Estimated by a model fitted to DFT

Crystal & System & Theory & Result \\
\hline
4H-SiC & nearest-neighbour pair of one Si atom in place of a host C atom and the Ge_C substitutional defect & ML-HSE06 & binding energy when E_F lies at the conduction band's bottom -0.14 eV \\
baddeleyite-type HfO₂ & Ba at the Hf position next to interstitial vanadium & ML-predicted HSE06 & binding energy for (Ba(Hf)–vanadiumᵢ)²⁻ formed from Ba(Hf)²⁻ + vanadiumᵢ⁰ (isolated defects minus complex) 0.44 eV \\